Machine-learning estimates.

compound & symmetry & system & theory & remark & result \\
\hline
Ba$_6$Sc$_{35}$Zn$_8$Cu$_2$Ag$_{28}$ & #8 & - & ML-r2SCAN meta-GGA & - & interband ε2 (0.75 eV) 51 \\
LiTmSnS4 & Imma & - & ML-r2SCAN shifted to the HSE06 gap & 4f levels left out & predicted onset above band gap 0.36 eV \\
intermetallic Ti$_4$Al$_3$GaRh$_4$ & #123 & - & ML-r2SCAN meta-GGA & - & predicted band gap with spin-orbit coupling 0.0 eV \\
RuSeO & P213 & (100) surface, from the bulk band edges & ML-HSE06 hybrid DFT & - & electron affinity 4.3 eV \\